ML estimates for real and hypothetical materials (not first-principles results):

## ZrMo2(100) [Fd-3m] on Ba2MgWO6(110) [Fm-3m]
ML-r2SCAN+rVV10 with HSE06 band edges results
remark: this method failed a lab check
electron barrier: 0.33 eV

## Ag1 As1 Ca1 O4 [C2/m]
ML-r2SCAN+U, with HSE06's ε∞ results
static permittivity: 9.2

## monolayer MoSi2N4 on Td-MoTe2
ML-r2SCAN+rVV10 results
unrelaxed work of separation: 0.27 J/m²

## O6 Rh1 Se1 Sr1 [P312]
ML-DFT-HSE06 results
predicted band gap: 1.77 eV

## La2ZrSe5 [Pnma], at 300 K
ML-r2SCAN+rVV10 results
isotopically pure lattice thermal conductivity: 1.61 W/(m K)

## Ca1 Ga1 H1 Si1 [P3m1]
ML-DFT-r2SCAN results
mean electron mass: 0.34 m_e

## yttrium scandium tungsten sulfide (YSc7W4S24) [C2/m], at 300 K
ML-DFT-r2SCAN results
isotopically pure lattice thermal conductivity: 2.98 W/(m K)

## At1 Li1 O3 [P6_3], missing oxygen atom
ML-DD-RSH-CAM results
remark: further charges may be stable
transition level above valence band (+1/0): 2.50 eV

## CdSiAs2 [I-42d], (110) surface
an ML model of the study of adsorption in HSE06+D4 (starting from r2SCAN's structures) results
adsorption energy of CO by HSE06+D4: -0.51 eV

## ScCu on Ga2AsSb(001)
ML-DFT-r2SCAN results
interface energy: -0.88 J/m²

## Bi2 C1 Ti2 (10-11) surface [R-3m]
ML-DFT-r2SCAN results
work function: 4.16 eV

## interface of β-(AlxGa1−x)2O3 (x = 0.625) with β-AlxIn1−xGaO3 (x = 0.75), coherently strained to (001)-oriented β-AlGaO3
an ML model of a dielectric-dependent hybrid + spin-orbit coupling results
remark: this method failed a lab check
hole barrier from the first layer into the second: -0.23 eV

## MnTe(10-10) [P6_3/mmc]/PbI2(0001) [P6_3mc] [4H polytype] stack
ML-r2SCAN+rVV10 with HSE06 band edges results
valence offset (film less substrate): 1.14 eV

## strontium scandium germanide (SrSc5Ge2) [Immm], (010) surface
ML-DFT (LDA) results
work function: 3.13 eV

## Mg0.57Al0.43O1.215 glass
ML-r2SCAN+rVV10 results
remark: a learned potential made the glass
density: 3.00 g/cm³

## Cu4 Gd3 Pd8 Si3 Y3 (11-20) surface [P3m1]
ML-DFT-r2SCAN results
surface energy: 1.43 J/m2

## interface of Sr0.5Pb0.5Zr0.5Sn0.5O3 with BaTiO3, coherently strained to (001)-oriented BaZr0.75Ti0.25O3
an ML model of a dielectric-dependent hybrid + spin-orbit coupling results
remark: this method failed a lab check
hole barrier from the first layer into the second: 0.16 eV

## MnSeS [P213]
ML-DFT-r2SCAN results
shear modulus: 35.4 GPa

## largely disordered Ir3La/a-Al2O3 interface
ML-DFT-r2SCAN results
remark: a learned potential made the glass
unrelaxed work of separation: 2.79 J/m²

## hafnium niobium nitride (Hf4NbN4) [I4/m], neutral missing nitrogen atom, N-rich
ML-DFT-r2SCAN results
defect formation energy: 3.78 eV

## interface of InxAl1−xAs (x = 0.4375) with GaAs1−xSbx (x = 0.75), coherently strained to (110)-oriented GaSb
ML-HSE06 + spin-orbit coupling results
remark: this method failed a lab check
electron barrier from the first layer into the second: 0.10 eV

## yttrium rhodium carbide (Y3RhC4) [C2/m]
ML-r2SCAN+rVV10 results
shear modulus: 66 GPa

## interface of MgSe with In0.6875Ga0.3125As0.875Sb0.125, coherently strained to (001)-oriented ZnTe
ML-HSE06 + spin-orbit coupling results
remark: this method failed a lab check
electron barrier from the first layer into the second: -1.26 eV

## AgPt5Se8 [F-43m]
ML-DFT-HSE06 results
predicted band gap: 0.00 eV